Machine-learning estimates (not simulated directly)

| crystal | symmetry | functional | electron effective mass m* [m_e] |
|---|---|---|---|
| monoclinic Na₃PaBr₆ | #14 | ML-r2SCAN+rVV10 | 7.6 |